Output of a DFT surrogate (not simulated directly).

[ML-r²SCAN] ScGaCs4Sb2Te2 (C2), temperature: 300: directionally averaged lattice thermal conductivity κl at 300 K for a monoisotopic composition (Peierls–Boltzmann equation, r2SCAN) = 0.37 W/mK
[ML-r²SCAN] amorphous SiO2/HfO2 with a dipole layer of Hg oxide (10.9×10¹⁴ cations/cm²) (remark: a learned potential made the glass; this method failed a lab check; the HfO2 is largely crystalline): ΔVt = -0.661 V
[ML-r²SCAN] Zn3CuRh2 (Cmmm): predicted energy band gap = 0.00 eV
[ML-r²SCAN] VSb2O4 (P42/mbc): shear modulus of elasticity = 24.5 GPa
[ML-r2SCAN+rVV10] CdBa2As2 (Ibam) (remark: without LO-TO splitting): top zone-centre optical mode = 180 cm-1
[ML-r²SCAN] RbGaPO5H (P43212): predicted energy band gap = 5.10 eV
[ML-r2SCAN+rVV10] C2H3CuN4Pt (P21/c): K0 = 34.7 GPa
[ML-r²SCAN] TiAsN3 (P21), (100) facet: ionization energy = 6.37 eV
[ML-PBEsol] La3Sc2Fe2Sn2Ru3 (P4mm): resistivity ρ at 300 K = 88 μΩ·cm
[ML-r²SCAN] fcc elemental silver, dilute limit of Cu doping: enthalpy of dissolution of the solute from its elemental form = 0.42 eV
[ML-r²SCAN] La3Zr/Al2O3 interface, interfacial oxygen 2 nm⁻² (remark: a learned potential made the glass): work of separation W_sep without relaxation = 3.31 J/m^2
[an ML model of a dielectric-dependent hybrid with spin–orbit coupling] β-Al0.25In0.5Ga1.25O3/β-Al1.25In0.25Ga0.5O3 (substrate: β-Al1.5Ga0.5O3(010)) (remark: this method failed a lab check): valence-band offset (β-Al0.25In0.5Ga1.25O3 minus β-Al1.25In0.25Ga0.5O3) = 0.36 eV
[ML-r²SCAN] KCrSeO6 (P312): electron effective mass m* = 13.1 m_e
[ML-r²SCAN] NdSbO4 (neodymium orthoantimonate) (P21/c): electron effective mass m* = 0.51 m_e
[ML-HSE06 with spin–orbit coupling] InAlAs (In fraction 0.1875)/AlGaAs (Al fraction 0.75) (substrate: In0.875Al0.125As(001)) (remark: this method failed a lab check): conduction-band offset (Al0.75Ga0.25As minus In0.1875Al0.8125As) = -0.07 eV
[ML-r²SCAN] BaZr2PbO6 (Pnma): predicted energy band gap = 3.58 eV
[ML-r2SCAN+rVV10] ZnBe2Te2Se (Cmc21), (010) facet: ionization energy = 5.73 eV
[ML-r2SCAN with HSE06 band edges] c-BN(001) covered by Eu (remark: this method failed a lab check): barrier height ΦBn = 3.26 eV
[ML-r²SCAN] Al4GaNiCoZr (P2/m): bare plasma frequency ωpl = 3.60 eV
[ML-r²SCAN] InScZnS4 (Imma): electron effective mass m* = 0.33 m_e
[ML-r2SCAN+rVV10] NbLi6Sb3S (P213): electron effective mass m* = 1.50 m_e
[ML-HSE06] Fe3As4Te2 (P21/c): predicted energy band gap = 0.83 eV
[ML-HSE06] Cs2RbB12H6N9O12 (P-1): predicted energy band gap = 5.77 eV
[ML-HSE06] GaZnLiF6 (P-6m2): ε_inf = 2.15
[ML-DD-RSH-CAM] GaVO4 (gallium vanadate) (Cmcm), interstitial H atom (remark: further charges may be stable): ε(+1/0) − Ev = 2.93 eV
[ML-r²SCAN] ZnV2Si3 (P-1): predicted energy band gap = 0.00 eV
[ML-r²SCAN] Pt3RhSc2Si4 (P-4m2): bare plasma frequency ωpl = 4.09 eV
[ML-HSE06] CaF2 (calcium fluoride) (Pbcn), (001) facet, from the bulk band edges: ionization energy = 9.41 eV
[ML-r2SCAN with hybrid band edges] Ti0.7Sn0.3Te2/4H-SiC (remark: a learned potential made the glass; this method failed a lab check): CBO (Ti0.7Sn0.3Te2 minus 4H-SiC) = 0.32 eV
[ML-r²SCAN] Bi16Be7Ca7O38 (P-43m) (remark: without LO-TO splitting): top zone-centre optical mode = 845 cm-1
[ML-r2SCAN+rVV10] Cd3Ba3Ge15Se12S14 (Ama2), temperature: 300 K: isotope-pure lattice thermal conductivity (LTC) = 0.68 W/mK
[ML-r2SCAN+rVV10 with HSE06 band edges] rock-salt NbN(100) on cubic ZnS(111)A, fit 3 (remark: this method failed a lab check): barrier height ΦBn = 1.02 eV